- amorphous SiO2/HfO2 with an oxide layer of 75% B and 25% In: ML-r2SCAN (remark: a learned potential made the glass; this method failed a lab check; the HfO2 is largely crystalline) gate threshold voltage shift -0.127 V
- stack with a mixed oxide of promethium (75%) and lanthanum (25%) between amorphous SiO2 and amorphous HfO2: ML-r2SCAN (remark: a learned potential made the glass; this method failed a lab check; the HfO2 is largely crystalline) gate threshold voltage shift -0.580 V
- stack with a mixed oxide of dysprosium (50%) and vanadium (50%) between amorphous SiO2 and amorphous HfO2: ML-r2SCAN (remark: a learned potential made the glass; this method failed a lab check; the HfO2 is largely crystalline) gate threshold voltage shift -0.222 V
- stack with a mixed oxide of terbium (50%) and zirconium (50%) between amorphous SiO2 and amorphous HfO2: ML-r2SCAN (remark: a learned potential made the glass; this method failed a lab check; the HfO2 is largely crystalline) gate threshold voltage shift -0.247 V
- stack with a mixed oxide of europium (75%) and tellurium (25%) between amorphous SiO2 and amorphous HfO2: ML-r2SCAN (remark: a learned potential made the glass; this method failed a lab check; the HfO2 is largely crystalline) gate threshold voltage shift -0.476 V
- stack with a mixed oxide of tantalum (75%) and vanadium (25%) between amorphous SiO2 and amorphous HfO2: ML-r2SCAN (remark: a learned potential made the glass; this method failed a lab check; the HfO2 is largely crystalline) gate threshold voltage shift -0.285 V
- stack with a mixed oxide of tungsten (75%) and beryllium (25%) between amorphous SiO2 and amorphous HfO2: ML-r2SCAN (remark: a learned potential made the glass; this method failed a lab check; the HfO2 is largely crystalline) gate threshold voltage shift -0.082 V
- amorphous SiO2/HfO2 with an oxide layer of 50% Ca and 50% Tc: ML-r2SCAN (remark: a learned potential made the glass; this method failed a lab check; the HfO2 is largely crystalline) gate threshold voltage shift -0.570 V
- SiO2/HfO2 (amorphous, dipole layer: Pm oxide): ML-r2SCAN (remark: a learned potential made the glass; this method failed a lab check; the HfO2 is largely crystalline) gate threshold voltage shift -0.546 V
- stack with a mixed oxide of aluminum (50%) and thulium (50%) between amorphous SiO2 and amorphous HfO2: ML-r2SCAN (remark: a learned potential made the glass; this method failed a lab check; the HfO2 is largely crystalline) gate threshold voltage shift -0.090 V
- stack with a mixed oxide of uranium (75%) and lanthanum (25%) between amorphous SiO2 and amorphous HfO2: ML-r2SCAN (remark: a learned potential made the glass; this method failed a lab check; the HfO2 is largely crystalline) gate threshold voltage shift -0.266 V
- amorphous SiO2/HfO2 with an oxide layer of 50% Ca and 50% Ta: ML-r2SCAN (remark: a learned potential made the glass; this method failed a lab check; the HfO2 is largely crystalline) gate threshold voltage shift -0.472 V
- amorphous SiO2/HfO2 with an oxide layer of 50% Pr and 50% Sn: ML-r2SCAN (remark: a learned potential made the glass; this method failed a lab check; the HfO2 is largely crystalline) gate threshold voltage shift -0.337 V
- amorphous SiO2/HfO2 with an oxide layer of 75% Dy and 25% Mo: ML-r2SCAN (remark: a learned potential made the glass; this method failed a lab check; the HfO2 is largely crystalline) gate threshold voltage shift -0.290 V
- amorphous SiO2/HfO2 gate stack with 3.6×10¹⁴ cations/cm² in its 50% Al–50% Tm oxide dipole layer: ML-r2SCAN (remark: a learned potential made the glass; this method failed a lab check; the HfO2 is largely crystalline) gate threshold voltage shift -0.090 V
- stack with a mixed oxide of cesium (75%) and molybdenum (25%) between amorphous SiO2 and amorphous HfO2: ML-r2SCAN (remark: a learned potential made the glass; this method failed a lab check; the HfO2 is largely crystalline) gate threshold voltage shift -1.741 V